Surrogate-model predictions

Q: What does ML-predicted r2SCAN+rVV10 give for arsenic telluride (201) (C2/m)/copper gallium sulfide (101) (I$\bar{4}$2d)?
A: The work of separation W$_{sep}$ is 0.31 J/m^2.

Q: What does ML-predicted r2SCAN+rVV10 give for NbIr$_{3}$(100) (Pm$\bar{3}$m)/titanium monoboride (210) (Pnma)?
A: The work of separation W$_{sep}$ is 5.2 J/m^2.